Surrogate-model predictions

{"formula": "Si (elemental silicon)", "case": "Sb substitutional adjacent to Be at an interstitial site", "xc": "surrogate DFT-HSE06", "binding energy Eb for Sb_{Si}^+ + Be_{i}^0 → (Sb_{Si}-Be_{i})^+ (energy cost of separating the pair) [eV]": 0.37}
{"formula": "monoclinic zirconium oxide", "case": "Na-for-Zr substitution adjacent to a Ti-for-Zr substitution", "xc": "ML-predicted DFT-HSE06", "binding energy Eb for Fermi level at the conduction band minimum (energy cost of separating the pair) [eV]": -0.51}
{"formula": "monoclinic hafnium dioxide", "sg": "#14", "case": "Mg-for-Hf substitution adjacent to an O interstitial", "xc": "ML-predicted DFT-HSE06", "binding energy Eb for Mg_{Hf}^2- + O_{i}^0 → (Mg_{Hf}-O_{i})^2- (energy cost of separating the pair) [eV]": 0.6}
{"formula": "3C-carborundum", "sg": "#216", "case": "Bi-for-C substitution adjacent to a C vacancy", "xc": "ML-predicted DFT-HSE06", "binding energy Eb for Bi_{C}^+ + V_{C}^2+ → (Bi_{C}-V_{C})^3+ (energy cost of separating the pair) [eV]": 0.69}